These notes report only estimates from a machine-learned model of what the named methods would give, not calculations or measurements. Some random noise has been added.

Our ML-estimated DFT (r2SCAN) estimate of the best-site segregation energy for a single tellurium atom replacing Si located at the Si(110)/NiB boundary (remark: an idealized interface) is -2.1 eV.
In ML-estimated DFT (r2SCAN), the segregation energy (minimum dopant energy over interface sites minus its energy within the semiconductor) associated with the Li (bcc)/Ge(111) interface with an extra molybdenum atom between lattice sites (remark: an idealized interface) is about -1.8 eV.
Here the pairing energy for neutral pair from neutral constituents (isolated defects minus complex) for a Sn dopant on a Zn site next to Hf at an interstitial site in zinc-blende ZnTe is given by ML-estimated hybrid DFT (HSE06) as 0.9 eV.
In this work, the pairing energy for neutral pair from neutral constituents (energy released on pairing) for vanadium at the Al position adjacent to Au at the Al position in aluminium arsenide (AlAs) at the ML-estimated hybrid DFT (HSE06) level is 2.1 eV.
Applied to diamond cubic silicon containing the zinc interstitial attached to a vacant site bordered by three Se in substitutional positions, ML-estimated hybrid DFT (HSE06) gives the sequential binding energy (energy with which the preformed neutral cluster holds one further neutral interstitial) as 2.6 eV.
Going by ML-estimated DFT (r2SCAN), the separation energy per unit area (after relaxation, impurity kept on the side that minimizes the energy) for the Sr(001)/Zr-terminated ZrB2(0001) (aluminium diboride structure) stack with 4.8 atoms of boron per square nanometre between the layers (remark: not checked against measurements) should be 2.31 J m⁻².
The ML-estimated DFT (r2SCAN) value of the dopant segregation energy for interstitial cobalt at the interface between Nb and Si(110) (remark: an idealized interface) is -2.8 eV.
The ML-estimated hybrid DFT (HSE06) functional places the binding energy (positive if they attract) (between neutral defects) for a nearest-neighbor $\mathrm{S_{i}}$–$\mathrm{Sc_{Sr}}$ pair in tetragonal SrTiO$_{3}$ (#140) at 3.9 eV.
The ML-estimated hybrid DFT (HSE06) number for the binding energy (positive if they attract) (between neutral defects) of the Taᵢ–F_O pair in monoclinic Ga₂O₃ is -0.9 eV.
For an interstitial nitrogen atom placed at the a-Ca0.8Ge0.2O1.2-on-SiGe(100) interface (remark: an idealized interface; a learned potential made the glass), we find the ML-estimated DFT (r2SCAN) best-site segregation energy to be -1.7 eV.
Note that the ML-estimated DFT (r2SCAN) work of adhesion (energy per area to part the interface into relaxed surfaces, leaving the impurity where the energy is lower) for Bi(0001)/Ti-terminated TiB2(0001) (aluminium diboride structure) with 9.5e14 atoms/cm² of sulfur between film and substrate (remark: not checked against measurements) is 0.2 J m⁻².
Result for interstitial chlorine at the interface that Si(110) forms with WGe2 (remark: an idealized interface), ML-estimated DFT (r2SCAN) level, dopant segregation energy: -3.66 eV.
This section concerns a defect pair of a substitutional yttrium impurity and an interstitial aluminum atom (Y_Ge–Al_i) in α-Ge, whose complex binding energy (> 0 is attractive) for neutral pair from neutral constituents in ML-estimated hybrid DFT (HSE06) is 2.91 eV.
With the ML-estimated hybrid DFT (HSE06) functional, the binding energy (positive if they attract) (between neutral defects) for interstitial vanadium next to interstitial W in 4H-SiC (P63mc) works out to about 2.3 eV.
As for SrO-terminated SrTiO3(001) (cubic perovskite structure) covered first with oxygen impurities at 1.3e15 cm⁻² and then with W(110) (remark: not checked against measurements), the relaxed separation energy per unit area with ML-estimated DFT (r2SCAN) comes out at about 0.82 J m⁻².
What does ML-estimated r2SCAN+rVV10 give for the film-substrate work of separation (including relaxation, with the impurity remaining on the surface where it is more stable) of the Ag(111)/VSi2(11-21) (C40 structure) interface after the addition of 5.7 atoms/nm² of chlorine (remark: this method has passed no lab check, and failed one on pairs that react)? 0.7 J m⁻².
For a S–Fe defect pair (S<sub>O</sub>–Fe<sub>i</sub>) in rutile stannic oxide (P4<sub>2</sub>/mnm, no. 136), the pair binding energy (positive means attraction) for neutral defects at the ML-estimated hybrid DFT (HSE06) level of theory is 0.5 eV.
